Properties predicted by machine learning for materials that may not exist (not first-principles results).

triclinic B12H11NiNO5S in P-1 by ML-r2SCAN+rVV10 -> predicted bandgap 1.94 eV